Estimated by a model fitted to DFT

Cmcm VB(001) on P-3m1 AgScSe2(10-12) by ML-predicted r2SCAN+rVV10 (remark: this method failed a lab check: work of separation) => interfacial work of separation 2.07 J m⁻²
P21/c NdS2(100) on Amm2 BaTiO3(100) by ML-predicted r2SCAN+rVV10 => interfacial work of separation 1.71 J m⁻²
I4/mmm K2MgH4(001) on Fmmm Rb2P3(111) by ML-predicted r2SCAN+rVV10 => interfacial work of separation 0.28 J m⁻²
tetragonal WSi2(001)/cubic SrS(100) by ML-predicted r2SCAN+rVV10 (remark: this method failed a lab check: work of separation) => interfacial work of separation 0.76 J m⁻²
A15 W(110)/orthorhombic Sr2SnS4(100) by ML-predicted r2SCAN+rVV10 (remark: this method failed a lab check: work of separation) => interfacial work of separation 2.36 J m⁻²
Fd-3m LiGa(100) on Pnma TiB(001) by ML-predicted r2SCAN+rVV10 => interfacial work of separation 3.07 J m⁻²
tetragonal BiOBr(001)/orthorhombic Pb2OClF(111) by ML-predicted r2SCAN+rVV10 => interfacial work of separation 0.24 J m⁻²
face-centered cubic Rh(111)/tetragonal Bi2O2Se(112) by ML-predicted r2SCAN+rVV10 (remark: this method failed a lab check: work of separation) => interfacial work of separation 1.67 J m⁻²
I4/m Ga2Te5(100) on Cmcm AgCuS(100) by ML-predicted r2SCAN+rVV10 => interfacial work of separation 0.54 J m⁻²
Ti-ended TiB2(0001) with an Y(0001) overlayer by ML-predicted r2SCAN+rVV10 (remark: this method has passed no lab check, and failed one on pairs that react) => interfacial work of separation 3.17 J m⁻²
cubic TiC(100)/NaCl-type LiH(100) by ML-predicted r2SCAN+rVV10 (remark: this method failed a lab check: work of separation) => interfacial work of separation 0.84 J m⁻²
rutile-type IrO2(100)/cubic BeSe(110) by ML-predicted r2SCAN+rVV10 (remark: this method failed a lab check: work of separation) => interfacial work of separation 1.71 J m⁻²